Values estimated by a neural network for possibly hypothetical materials (not simulated directly).

[an ML model of a dielectric-dependent hybrid with spin–orbit coupling] BaTi0.5Sn0.5O3/CaZrO3 heterojunction (substrate: Ba0.5Pb0.5Hf0.75Ge0.25O3(001)) (remark: this method failed a lab check): barrier height for holes going from BaSn0.5Ti0.5O3 to CaZrO3 = 0.2 eV
[an ML model of a dielectric-dependent hybrid with spin–orbit coupling] LaInO3/CaZrO3 heterojunction (substrate: Ba0.5Sr0.5TiO3(001)) (remark: this method failed a lab check): barrier height for holes going from LaInO3 to CaZrO3 = 0.7 eV